| formula | space group | functional | result |
|---|---|---|---|
| CaLaAu4In2 | P-6m2 | ML-r²SCAN | mean interband ε2 from 800 to 2500 nm 37 |
| Bi₂IrS₂O₂ | Pmc2₁ | ML-r2SCAN+rVV10 | reflectance (633 nm) 32 % |
| Pd₈SbTe₂ | C2/m | ML-r²SCAN | plasmonic quality −ε1/ε2 at 633 nm 0.2 |
| SrTaAg₃ | Pm-3m | ML-r²SCAN | absorption of a small sphere in water (400 to 700 nm) 23 μm²/μm³ |